A fitted model's guesses for possibly hypothetical materials (not calculations):

Within ML-DFT-r2SCAN, a neutral O vacancy in K3YHf6O19 (C222) is found to have a change of the net moment by a vacancy of -0.01 μB.